formula; space group; case; functional; remark; E_form at the VBM (q = -1) [eV]
AgAlTe2; I-42d; Sb on Te's site, in the growth that favours it most; ML-r2SCAN+rVV10 with HSE06 band edges; further charges may be stable; 1.61
NbGaO₄; C2/m, No. 12; Br atom occupying an O lattice site (Br_O), in the growth regime where the defect forms most readily; ML-r2SCAN with HSE06 band edges; further charges may be stable; 7.48
Sm₂Se₂S; R3̄m, No. 166; S on the Sm site (S_Sm), in the growth regime where the defect forms most readily; ML-r2SCAN+rVV10 with HSE06 band edges; further charges may be stable; 3.45
Be₂Ge₂AsP₃; C2, No. 5; C atom occupying a P lattice site (C_P), in the growth regime where the defect forms most readily; ML-r2SCAN with HSE06 band edges; further charges may be stable; 2.53